A machine-learned model estimated all of the following values to approximate the stated functional; they are not calculations or measurements. Some random noise has been added.

For the defect-pair binding energy for As on the O sublattice paired with substitutional C on the O site at nearest-neighbour distance in SiO2 (P3221) (remark: all defects neutral), the ML-estimated HSE06 value is 2.45 eV.
Within the ML-estimated r2SCAN approximation, the segregation energy (best interface site versus semiconductor bulk, negative values favour pile-up) for Mg on the Si sublattice at the buried interface of TiSi-covered SiGe(001) (remark: an idealized interface) takes the value -1.8 eV.
Going by ML-estimated r2SCAN, the minimum segregation energy (interface minus semiconductor interior, at the most favourable site) for substitutional C on the Si site at the interface that Si(001) forms with TaSn2 (remark: an idealized interface) should be -0.6 eV.
[ML-estimated HSE06] The neutral-pair binding energy (positive when the pair is more stable than its separate neutral parts) for the Mo interstitial paired with O occupying one F site at nearest-neighbour distance in CaF2 (Fm-3m) is 6.4 eV.
We consider the Cu interstitial in the first coordination shell of a single Be atom replacing Ge in SiGe (remark: all defects neutral), for which the ML-estimated HSE06 pairwise binding energy is 1.78 eV.
Applied to the nearest-neighbour configuration of one F atom in an interstitial position and a single Zn interstitial in rhombohedral LaAlO3, ML-estimated HSE06 gives the pairing energy (isolated neutral defects minus neutral pair, positive if bound) as 4.6 eV.
Estimated defect binding energy (pair and separate parts all uncharged, positive means bound) for Ga at a site normally held by Si with interstitial Mn as its nearest neighbour in SiGe, ordered as zinc blende (the real alloy is random) (ML-estimated HSE06): 1.44 eV.
The binding energy (neutral pair relative to its separate neutral parts, positive if bound) that ML-estimated HSE06 assigns to the nearest-neighbour pair of an extra Ni atom between lattice sites and Pd on the B sublattice in zinc-blende BAs is 1.4 eV.
In the case of a single Sc interstitial at the interface of Ge(110) with an overlayer of Nb3Ge (remark: an idealized interface), the segregation energy (minimum dopant energy over interface sites minus its energy within the semiconductor) from ML-estimated r2SCAN is -2.59 eV.
In the case of the C_i defect bound to the Al2V cluster in germanium (remark: all defects neutral), the binding energy of the added interstitial from ML-estimated HSE06 is 5.21 eV.
What does ML-estimated r2SCAN give for the dopant segregation energy (best interface site relative to the semiconductor interior, negative if the interface is preferred) of substitutional Al on the Si site at the interface that SiGe(110) forms with PdTe2 (remark: an idealized interface)? about -0.92 eV.
Modelling Rh(001) on ZnGa2O4(001) (spinel structure) with 1.0e15 F atoms per square centimetre where the two meet (remark: not checked against measurements) with ML-estimated r2SCAN, one finds that the relaxed adhesion energy (work per area to split the interface, minimized over which surface keeps the impurity) is 0.4 J/m2.
If you need the defect-pair binding energy for the nearest-neighbour pair of F occupying one As site and the F-on-As substitution in BAs (remark: all defects neutral), ML-estimated HSE06 gives about 1.26 eV.
For reference, the ML-estimated r2SCAN impurity-modified work of separation for a layer of Cu(111) on a substrate of Ta2C(01-12) (anti-CdI2 structure) with 13.3 C atoms per square nanometre sandwiched between them (remark: not checked against measurements) is 2.46 J/m2.
